| formula | symmetry | case | theory | remark | result |
|---|---|---|---|---|---|
| ZrAg/InAlAs2(110) contact | - | - | ML-r2SCAN with HSE06 band edges | this method failed a lab check | electron barrier 0.41 eV |
| BaMn(AsO4)2 | C2/m | - | ML-r2SCAN+U and HSE06 | - | electronic permittivity 3.65 |
| LaHfNi2In2N2 | P4mm | - | ML-r2SCAN | - | shear modulus 56 GPa |
| TiNi/6H-SiC(0001) contact | - | - | ML-r2SCAN with HSE06 band edges | this method failed a lab check | electron barrier 0.83 eV |
| glassy Te53Ge39Se8 | - | - | an ML model of a learned potential | - | density 5.23 g/cm³ |
| CaAu5/Si(111) contact | - | - | ML-r2SCAN with HSE06 band edges | this method failed a lab check | electron barrier 0.61 eV |
| HfAlGe | Cmcm | - | ML-r2SCAN, quasi-harmonic to first order | - | mean linear thermal expansion at 300 K by r2SCAN 10.8 10⁻⁶/K |
| Ni5Au3Ga | Cmcm | (021) surface | ML-RPBE | - | adsorption energy of Cl by RPBE -0.75 eV |
| amorphous Ta62Si19Ti12Al7 oxide | - | - | ML-r2SCAN+rVV10 | a learned potential made the glass | Young's modulus 86 GPa |
| TaGe4Ir3(110) surface | I4/mcm | - | ML-r2SCAN | - | surface energy 1.18 J/m² |
| cubic PbS(100)/tetragonal CuGaSe2(101) | - | - | ML-r2SCAN+rVV10 | this method failed a lab check | work of separation 0.44 J/m² |
| HfTaCo4Zn2 | P4/mmm | - | ML-r2SCAN | - | bulk modulus 168 GPa |